ML estimates for real and hypothetical materials

Within ML-r2SCAN+U, As3 Mn1 O9 Rb1 [No. 62] is found to have an electron density of states mass of 0.47 m_e.
Ba1 Na2 Ni1 O9 P2 [No. 62] was studied in ML-r2SCAN+U, where its electron density of states mass equals 6.5 m_e.
Ni2Cr2Ge2O9 [P-3c1] was studied in ML-r2SCAN+U, where its electron density of states mass equals 6.5 m_e.
Within ML-r2SCAN+rVV10, C10H18MnN2O8 [P21/c] is found to have an electron density of states mass of 7.5 m_e.
Within ML-r2SCAN+U, Ca2CeIn2Ni2WO11 [P-1] is found to have an electron density of states mass of 5.8 m_e.
As1 S2 [No. 8] was studied in ML-r2SCAN+rVV10, where its electron density of states mass equals 1.37 m_e.
Within ML-r²SCAN, B1 La3 O9 U1 [No. 15] is found to have an electron density of states mass of 25.7 m_e.
Within ML-r2SCAN+rVV10, YAlS3 [Ama2] is found to have an electron density of states mass of 1.24 m_e.
Ba2 O17 P6 [No. 4] was studied in ML-r²SCAN, where its electron density of states mass equals 0.55 m_e.
F2 I1 Li1 O2 [No. 63] was studied in ML-r²SCAN, where its electron density of states mass equals 3.6 m_e.
Al3 Cu4 Fe4 Ga1 O16 [No. 160] was studied in ML-r2SCAN+U, where its electron density of states mass equals 7.8 m_e.
Na2LiScF6 [C2/c] was studied in ML-r²SCAN, where its electron density of states mass equals 20.6 m_e.
Within ML-r2SCAN+rVV10, ordered Mg3Sb1.5As0.5 [No. 3] is found to have an electron density of states mass of 0.49 m_e.
C13H18ClVO [No. 2] was studied in ML-r2SCAN+rVV10, where its electron density of states mass equals 16.5 m_e.
Zr2SbVO6 [P21/c] was studied in ML-r2SCAN+U, where its electron density of states mass equals 3.8 m_e.
Within ML-r²SCAN, F3 Fr1 Mg1 [No. 221] is found to have an electron density of states mass of 0.39 m_e.
Cu1 O8 Ta3 [No. 14] was studied in ML-r²SCAN, where its electron density of states mass equals 4.1 m_e.
Within ML-r2SCAN+rVV10, Rb4AgCl6 [P4/mnc] is found to have an electron density of states mass of 5.3 m_e.
GdY7At8O8 [Pnnm] was studied in ML-r2SCAN+rVV10, where its electron density of states mass equals 2.50 m_e.
Within ML-r2SCAN+U, MnIr2F8 [C2/m] is found to have an electron density of states mass of 6.4 m_e.
Na1 S7 Sn1 Y3 [No. 173] was studied in ML-r²SCAN, where its electron density of states mass equals 2.03 m_e.
As1 S4 Sc1 [No. 2] was studied in ML-r2SCAN+rVV10, where its electron density of states mass equals 1.61 m_e.
Within ML-HSE06 + SOC, BiAsTe3 [P21/m] is found to have an electron density of states mass of 0.31 m_e.
Zn2ZrGeN4 [Pmn21] was studied in ML-r²SCAN, where its electron density of states mass equals 0.45 m_e.